Estimates, from a fitted model

Each compound, then its ML-estimated band gap [eV]
Ge0.66Pb0.34Se: 0.9
Cu0.75Ba0.25BiSO: 1.1
lanthanum barium oxide La2Ba2O5: 4.6
CuCS0.9Cl0.1NI0.04: 3.8
Hg3WSe4Br: 1.9
Sn0.9978Ca0.0022S: 1.1
strontium silver gold oxide Sr4AgAuO6: 2.4
rhombohedral GeLa6S12 (R-3, #148): 2.4